Estimates, from a fitted model

# ML-estimated elastic constant C12 [GPa]; ML-estimated volume per atom [Å³]; ML-estimated θ_D [K]; ML-estimated bulk modulus [GPa]; ML-estimated shear modulus [GPa]
Si0.02Bi0.98B2Mo5 = 144, 13.86, 377, 224, 100
Pt0.92Mg0.08 intermetallic = 202, 15.01, 253, 261, 77
KCl0.88Br0.12 = 7.3, 31.8, 220, 17.9, 9.1
sodium cadmium fluoride NaCdF3 = 39.3, 13.73, 326, 57, 22.9
cesium tantalum oxide CsTaO3 = 52, 17.42, 264, 65, 40.2
K0.92Hf0.08 intermetallic = 3.55, 70.2, 91.2, 3.93, 1.31
Tb0.92Er0.08 intermetallic (No. 194) = 25.8, 31.7, 171, 40.0, 23.1
Mn3.2Sn0.8 intermetallic = 52, 15.04, 311, 77, 47.2
TiGeO4 = 130, 10.06, 675, 215, 97
Mo0.5Re0.5Ge0.91 = 157, 14.99, 381, 213, 108
Zn1.1Pt0.9 intermetallic (No. 123) = 122, 14.61, 296, 171, 62
ErSi5Co = 66, 15.78, 497, 124, 70
Co2.43Fe0.47Ca0.12Al1.98Si2.55Ge0.45O12 = 116, 9.69, 706, 180, 96
Ni1.458Mn0.972Fe0.47Ca0.12Al1.98Si3O12 (No. 230) = 119, 9.59, 740, 184, 103
Pd0.63Rh0.37 = 168, 14.35, 358, 215, 80
B3AlSe6 = 15.8, 22.1, 223, 25.1, 14.9
Nb0.66Mo0.34 (Im-3m) = 143, 17.02, 334, 205, 60
SrMg(CO3)2 = 66, 11.31, 492, 83, 40.4
Hf9Co11 = 121, 15.33, 286, 158, 54
Cs5Mn2Br9 = 8.4, 39.2, 122, 12.8, 6.3
rubidium potassium cadmium fluoride Rb0.98K0.02CdF3 = 37.0, 16.91, 301, 58, 25.7
P2Sc = 49.4, 16.97, 522, 97, 65
B0.18V0.82 = 132, 11.98, 590, 208, 115
AsF3 = 5.7, 16.48, 186, 9.1, 7.0
cerium iron gallium germanide Ce2FeGa9Ge2 = 46.1, 18.79, 279, 82, 43.7
TiNb9Si15 = 93, 14.83, 632, 181, 137
iridium oxide IrO = 213, 11.20, 311, 285, 82
Al17.255Sb3.045V2 (No. 227) = 53, 18.07, 366, 85, 47.4
Ni0.8La1.2C2.931 = 83, 14.12, 419, 124, 60
SF2 = 6.0, 16.95, 179, 9.9, 5.9
Au0.4Ag0.6 intermetallic = 112, 16.95, 204, 132, 33.2
B4C0.97Al0.03 = 113, 7.59, 1453, 239, 187